These calculated values have been blurred a little, so none is exact

Crystal & Space group & Case & Method & Remark & Result \\
\hline
α-Al₂O₃ & R3̄c & substitutional C impurity at the Al site paired with a substitutional C impurity at the O site (CAl–CO) & approximate HSE06 hybrid DFT & the host may rearrange around C_Al(-3); a level of C_Al–C_O may be missing & binding energy (positive if they attract) (Fermi level at the conduction band's bottom) 0.08 eV \\
Hf1 O4 Zr1 & Pc & substitutional N impurity at the O site paired with a substitutional Sr impurity at the Hf site (NO–SrHf), alloy in an ordered configuration & approximate HSE06 hybrid DFT & - & transition level above valence band (0/-1) 2.11 eV \\
monoclinic ZrO₂ & P2₁/c & substitutional Ge impurity at the Zr site paired with a substitutional Ge impurity at the Zr site (GeZr–GeZr) & approximate HSE06 hybrid DFT & - & transition level above valence band (+1/0) 0.87 eV \\
GeO2 & P3121 & F migration by the vacancy mechanism, α-quartz, on O's site, paired with a vacancy of O, charge +1 & approximate HSE06 hybrid DFT & - & migration barrier (in all three dimensions) 3.31 eV \\
Ga1 N1 & - & Wᵢ migration, q=+3, unpaired electrons: 1 & approximate r2SCAN meta-GGA & - & migration barrier (within the (0 0 1) plane) 1.5 eV \\
diamond cubic Si & Fd-3m & Ga on Si's site next to a vacancy of Si & approximate HSE06 hybrid DFT & - & transition level above valence band (+1/0) -0.23 eV \\
m-HfO₂ & - & substitutional Ca impurity at the Hf site paired with a substitutional Sc impurity at the Hf site (CaHf–ScHf) & approximate HSE06 hybrid DFT & the host may rearrange around Ca_Hf–Sc_Hf(-1) & transition level above valence band (-1/-3) 1.73 eV \\
In1 P1 & - & antisite P on the In sublattice paired with a substitutional Se impurity at the P site (PIn–SeP) & approximate HSE06 hybrid DFT & - & binding energy (positive if they attract) (Fermi level at mid-gap) -0.2 eV \\
Ga1 In1 O4 Zn1 & P2/m & substitutional N impurity at the O site paired with a vacant Zn site (NO–VZn), alloy in an ordered configuration & approximate HSE06 hybrid DFT & N_O–v_Zn(+3) can rearrange into a lower defect; the host may rearrange around N_O–v_Zn(+3); N_O–v_Zn(+2) can rearrange into a lower defect; the host may rearrange around N_O–v_Zn(+2); N_O–v_Zn can rearrange into a lower defect & transition level above valence band (+3/+2) 1.35 eV \\
orthorhombic Si₂N₂O & - & Kᵢ migration, q=+1 & approximate r2SCAN meta-GGA & - & migration barrier (along [0 0 1]) 0.72 eV \\
4H-SiC & P6₃mc & silicon divacancy (VSi–VSi) & approximate HSE06 hybrid DFT & v_Si–v_Si(0) can rearrange into a lower defect; v_Si can rearrange into a lower defect & binding energy (positive if they attract) (Fermi level at mid-gap) -0.1 eV \\
CuAu-I ordered InGaAs₂ & P4̄m2 & substitutional Si impurity at the Ga site paired with a vacant As site (SiGa–VAs), alloy in an ordered configuration & approximate HSE06 hybrid DFT & - & binding energy (positive if they attract) (Si_Ga(+1) + v_As(+1) + 2 e⁻ → Si_Ga–v_As(0)) 0.06 eV \\
monoclinic Ga₂O₃ & - & substitutional S impurity at the O site paired with interstitial O (S_O–Oᵢ) & approximate HSE06 hybrid DFT & - & transition level above valence band (0/-2) 4.14 eV \\
Al1 N1 & - & substitutional Hf impurity at the Al site paired with a substitutional Zn impurity at the Al site (HfAl–ZnAl) & approximate HSE06 hybrid DFT & - & binding energy (positive if they attract) (Hf_Al(+1) + Zn_Al(0) → Hf_Al–Zn_Al(+1)) 0.58 eV \\
Te1 Zn1 & - & substitutional N impurity at the Te site paired with a H interstitial defect (N_Te–Hᵢ) & approximate HSE06 hybrid DFT & the host may rearrange around N_Te–H_i(-2) & transition level above valence band (0/-2) 2.05 eV \\
O1 Zn1 & - & substitutional N impurity at the O site paired with a vacant Zn site (NO–VZn) & approximate HSE06 hybrid DFT & N_O–v_Zn(+3) can rearrange into a lower defect; N_O–v_Zn can rearrange into a lower defect & transition level above valence band (+3/+1) 0.8 eV \\
Ge & - & Sb-vacancy complex (SbGe–VGe) & approximate HSE06 hybrid DFT & - & binding energy (positive if they attract) (between neutral defects) 1.9 eV \\